Machine-learning estimates, not calculations

Formula & Space group & System & Functional & Result \\
\hline
GaN & - & interstitially diffusing Zr in the +2 charge state, wurtzite & ML-HSE06 & migration barrier 1.86 eV \\
ZrSiO4 & I41/amd & substitutional S on the O sublattice diffusing with a O vacancy with charge 0, zircon-type & surrogate r2SCAN & rate-limiting migration barrier 4.03 eV \\
zinc-blende GaP & - & -2 state of C on interstitial sites & ML-r2SCAN & migration barrier 1.13 eV \\
Si2N2O & Cmc21 & Ag_i(+2), orthorhombic & estimated r2SCAN & kinetic barrier to long-range diffusion 0.64 eV \\
4H-SiC & - & Ca on the C site paired with a C vacancy with charge -4 & ML-predicted r2SCAN & energy barrier for diffusion (excluding formation) 4.48 eV \\
TaC & Fm-3m & vacancy-mediated Cd diffusion, rock-salt, on C's site, paired with a vacancy of C & ML-estimated r2SCAN & rate-limiting migration barrier 4.07 eV \\
BeO & P63mc & vacancy-mediated Fe diffusion, wurtzite, on Be's site, paired with a vacancy of Be, charge -2 & surrogate r2SCAN & kinetic barrier to long-range diffusion 2.15 eV \\
HfO2 & P21/c & N migration by the interstitial mechanism, monoclinic, charge -1 & surrogate r2SCAN & migration barrier 2.1 eV \\
Y2O3 & Ia-3 & Se_O with a neighbouring V_O with charge 0, bixbyite & estimated HSE06 & long-range migration barrier 2.64 eV \\
Ge & Fd-3m & W atom at an interstitial site carrying total charge +2, diamond-cubic & ML-predicted r2SCAN & diffusion barrier 1.19 eV \\
AlN & P63mc & interstitial Se diffusion, wurtzite, charge +1 & ML-predicted r2SCAN & long-range migration barrier 1.52 eV \\
fluorite CaF2 & - & interstitial Ga atom carrying total charge +1 & estimated r2SCAN & migration barrier 1.15 eV \\
GeO2 & - & interstitially diffusing Cr in charge state +3, rutile & surrogate r2SCAN & migration barrier 1.74 eV \\
Al2O3 & - & interstitial Au atom with charge +2, corundum & estimated r2SCAN & migration barrier 1.75 eV \\
ZnSe & F-43m & substitutional Re on the Zn sublattice diffusing with a Zn vacancy with charge -1, zinc-blende & ML-estimated r2SCAN & hopping barrier for long-range diffusion 1.83 eV \\
InGaZnO4 & P2/m & As migration by the interstitial mechanism, ordered crystalline, charge +1 & ML-estimated HSE06 & migration barrier 0.79 eV \\
CdTe & F-43m & +1 state of Ta_Cd + V_Cd complex, zinc-blende & surrogate r2SCAN & migration barrier 1.54 eV \\
La2O3 & P-3m1 & Te hopping via vacancies, hexagonal, on O's site, paired with a vacancy of O, charge 0 & ML-estimated r2SCAN & migration barrier 3.07 eV \\
Sc2O3 & - & interstitially diffusing Pt in the +2 charge state, bixbyite & ML-predicted HSE06 & migration barrier 1.94 eV \\
In2O3 & Ia-3 & Pd migration by the interstitial mechanism, bixbyite, charge 0 & estimated r2SCAN & diffusion barrier 0.63 eV \\
SiGe, ordered as zinc blende (the real alloy is random) & - & Pd_i^+1 & ML-estimated HSE06 & energy barrier for diffusion (excluding formation) 0.37 eV \\
ZnTe & - & Lu in interstitial configuration with charge +1, zinc-blende & surrogate r2SCAN & migration barrier 1.3 eV \\
tetragonal ZrO2 & - & Al_int carrying total charge +3 & surrogate r2SCAN & rate-limiting migration barrier 2.14 eV \\
Cu2O & - & +1 state of interstitially diffusing Zr, cuprite & estimated HSE06 & migration barrier 0.72 eV \\